compound; symmetry; functional; reflectance (450 nm) [%]
Pt4CuSr2La; R-3m; ML-r2SCAN; 46.1